Provenance: each value below was estimated by a machine-learned model emulating the named method, and none was calculated or measured. Some random noise has been added.

For a single S interstitial placed at the Ni3Sn4 (relaxed from COD 2106093)-on-Si (111) interface (remark: an idealized interface), we find the ML-r²SCAN segregation energy per atom (most stable interface position minus a position inside the semiconductor) to be -2.4 eV.
Q: What is the ML-r2SCAN+rVV10 relaxed separation energy per unit area for TiN (001) deposited over C at a coverage of 0.44 ML on MgO (110) (rock salt structure) (remark: this method failed a lab check: a work of adhesion's change between two substrates)? A: 1.3 J/m^2.
With the ML-HSE functional, the binding energy (positive if bound) for neutral defects for the (Ptᵢ–Feᵢ) defect complex in zinc blende indium monophosphide (F4̄3m, #216) works out to 1.33 eV.
The ML-r²SCAN number for the segregation energy (negative when the best interface site is more stable than a site inside the semiconductor) of Sn at a site normally held by Si at the HfSi/SiGe (001) interface (remark: an idealized interface) is about 0.1 eV.
When a layer of K (110) on a substrate of TiSi (001) (FeB structure) with H impurities at 4.2e14 cm⁻² sandwiched between them (remark: this method has passed no lab check, and failed one on pairs that react) is treated with ML-r2SCAN+rVV10, the relaxed separation work is 1.1 J/m^2.
Applied to a single Li interstitial in the interfacial region of Zr/Si (111) (remark: an idealized interface), ML-r²SCAN gives the bulk-to-interface transfer energy (dopant energy at the best interface site minus that in the semiconductor) as -0.66 eV.
Question: For the Mg_Si-B_i complex in diamond cubic Si, what is the binding energy (positive if they attract) (between neutral defects) in ML-HSE? Answer: 4.0 eV.
The predicted binding energy (neutral pair from neutral constituents, positive means attraction) for a complex of Te-site S and Zn-site Ag in ZnTe, using ML-HSE, is 0.4 eV.
ML-HSE predicts the pairing energy (positive means attraction) for neutral defects for the H-P pair (Hᵢ–P_{Si}) in zinc-blende SiGe (modeled as an ordered alloy) to be about 0.95 eV.
What does ML-r2SCAN+rVV10 give for the relaxed work of adhesion of Cu (111) on Si-ended W5Si3 (110) (W5Si3 structure) with Cl at an areal density of 3.0 nm^-2 between them (remark: this method has passed no lab check, and failed one on pairs that react)? about 0.98 J/m^2.
The ML-HSE result for the binding energy (neutral pair from neutral constituents, isolated defects minus complex) of a pair made of Ge-site Re and Si-site Ga in zinc-blende SiGe (chemically ordered alloy) is about -0.2 eV.
For the molybdenum–copper complex (Mo(Cd)–Cu(i)) in CdTe, the ML-HSE complex binding energy for neutral pair from neutral constituents (isolated defects minus complex) is 0.41 eV.
